Properties predicted by machine learning (not first-principles results).

[ML-hybrid DFT (HSE06)] ZrTi3O8 [P-1], (010) surface, from the bulk band edges: ionization energy = 8.33 eV
[ML-r²SCAN+rVV10] amorphous Si87K9Ca4 oxide (remark: a learned potential made the glass): energy of formation = -2.96 eV/atom
[ML-RPBE] Nb4FeSi [I422], (103) surface: N adsorption energy (RPBE) = -2.26 eV
[ML-DFT (r2SCAN)] CeSi3O8 [P1, triclinic]: average linear thermal expansion coefficient at 300 K = 6.7 10⁻⁶/K